Estimated by a model fitted to DFT

The complex formed by an interstitial Cr atom and an interstitial K atom in cubic gallium(III) antimonide was studied in ML-predicted hybrid DFT (HSE06) (remark: shallow levels aren't counted), where its transition level above valence band (+2/+1) equals 0.18 eV. Within ML-hybrid DFT (HSE06), the complex formed by Cl incorporated on the N sublattice and an interstitial Fe atom in wurtzite aluminium nitride (remark: shallow levels aren't counted) is found to have a transition level above valence band (+3/+2) of 1.94 eV. Within ML-hybrid DFT (HSE06), the complex formed by Si incorporated on the Al sublattice and Ta incorporated on the Al sublattice in α-aluminium oxide in R3̄c is found to have a binding energy (positive if they attract) (Si_Al(-1) + Ta_Al(0) → Si_Al–Ta_Al(-1)) of 1.77 eV. Mg on Si's site next to interstitial H in zinc-blende SiGe in F-43m (an ordered alloy) was studied in ML-predicted hybrid DFT (HSE06) (remark: shallow levels aren't counted), where its transition level above valence band (0/-1) equals 0.1 eV. The complex formed by S at a substitutional site and an interstitial vanadium atom in diamond (carbon) was studied in ML-hybrid DFT (HSE06), where its binding energy (positive if they attract) (S_C(+1) + vanadium_i(0) → S_C–vanadium_i(+1)) equals 2.82 eV. Within ML-hybrid DFT (HSE06), the complex formed by an interstitial H atom and an interstitial Mn atom in diamond cubic elemental silicon in Fd3̄m is found to have a binding energy (positive if they attract) (H_i(0) + Mn_i(+1) → H_i–Mn_i(+1)) of 1.93 eV. Within estimated hybrid DFT (HSE06), the complex formed by Fe incorporated on the Si sublattice and S incorporated on the N sublattice in β-trisilicon tetranitride in P6₃/m is found to have a binding energy (positive if they attract) (Fe_Si(-2) + S_N(+1) → Fe_Si–S_N(-1)) of 2.33 eV. The complex formed by Mg incorporated on the Si sublattice and Mn incorporated on the Si sublattice in 4H-carborundum was studied in ML-estimated hybrid DFT (HSE06) (remark: shallow levels aren't counted), where its transition level above valence band (0/-1) equals 0.72 eV. The complex formed by As incorporated on the Mg sublattice and Cl incorporated on the O sublattice in rock-salt magnesium monoxide was studied in ML-estimated hybrid DFT (HSE06), where its binding energy (positive if they attract) (Fermi level at mid-gap) equals 0.04 eV. Within ML-estimated hybrid DFT (HSE06), the complex formed by Lu incorporated on the Y sublattice and Te incorporated on the O sublattice in cubic yttrium(III) oxide is found to have a binding energy (positive if they attract) (Lu_Y(0) + Te_O(-2) → Lu_Y–Te_O(-2)) of 0.54 eV. The complex formed by Zr incorporated on the Hf sublattice and an interstitial Mn atom in baddeleyite-type hafnium dioxide was studied in ML-hybrid DFT (HSE06) (remark: shallow levels aren't counted), where its transition level above valence band (+1/0) equals 3.41 eV. Within ML-predicted DFT (r2SCAN), F hopping between interstitial positions in anatase titanium(IV) oxide in I4₁/amd (-1 charge state) is found to have a migration barrier of 0.58 eV. Interstitial Cl next to interstitial F in wurtzite GaN in P63mc was studied in ML-hybrid DFT (HSE06), where its binding energy (positive if they attract) (Cl_i(+1) + F_i(+1) → Cl_i–F_i(+2)) equals 0.53 eV. Within ML-estimated DFT (r2SCAN), As-vacancy-assisted migration of As-site I in zinc-blende gallium monoarsenide in F4̄3m (-3 charge state) is found to have a migration barrier of 3.31 eV. The complex formed by an interstitial Cu atom and an interstitial Li atom in alpha-quartz silicon(IV) oxide was studied in ML-estimated hybrid DFT (HSE06), where its binding energy (positive if they attract) (Fermi level at mid-gap) equals -0.99 eV. Within ML-predicted hybrid DFT (HSE06), the complex formed by Co at a substitutional site and an interstitial H atom in diamond-cubic germanium in Fd3̄m is found to have a binding energy (positive if they attract) (between neutral defects) of 1.3 eV. Within ML-estimated hybrid DFT (HSE06), the complex formed by La incorporated on the Zr sublattice and an interstitial N atom in hafnium zirconate in Pc (ordered alloy) is found to have a binding energy (positive if they attract) (La_Zr(-1) + N_i(+3) → La_Zr–N_i(+2)) of 0.89 eV. The complex formed by Ba incorporated on the Zr sublattice and Sc incorporated on the Zr sublattice in monoclinic zirconium oxide in P2₁/c was studied in surrogate hybrid DFT (HSE06), where its binding energy (positive if they attract) (Ba_Zr(+1) + Sc_Zr(-1) → Ba_Zr–Sc_Zr(0)) equals 0.92 eV. The complex formed by Mg incorporated on the Al sublattice and an interstitial H atom in cubic aluminium arsenide was studied in surrogate hybrid DFT (HSE06) (remark: shallow levels aren't counted), where its transition level below conduction band (0/-2) equals 0.51 eV. The complex formed by Ge incorporated on the La sublattice and an interstitial Li atom in hexagonal lanthanum(III) oxide in P3̄m1 was studied in ML-estimated hybrid DFT (HSE06), where its binding energy (positive if they attract) (Fermi level at the conduction band's bottom) equals 0.58 eV. The complex formed by Sr incorporated on the Ga sublattice and an interstitial Cr atom in monoclinic gallia was studied in estimated hybrid DFT (HSE06), where its binding energy (positive if they attract) (Sr_Ga(0) + Cr_i(+3) → Sr_Ga–Cr_i(+3)) equals 0.79 eV. Within ML-predicted DFT (r2SCAN), Co migration by the interstitial mechanism in InGaAs2 in P-4m2 (ordered zinc-blende, charge +2) is found to have a migration barrier of 0.45 eV. The complex formed by an interstitial H atom and an interstitial vanadium atom in tungstenite (tungsten(IV) sulfide) in P6₃/mmc was studied in estimated hybrid DFT (HSE06) (remark: shallow levels aren't counted), where its transition level above valence band (+1/0) equals 0.94 eV. The complex formed by Cd incorporated on the Zn sublattice and an interstitial F atom in indium gallium zinc oxide in P2/m (ordered alloy) was studied in estimated hybrid DFT (HSE06) (remark: shallow levels aren't counted), where its transition level above valence band (0/-1) equals 0.9 eV.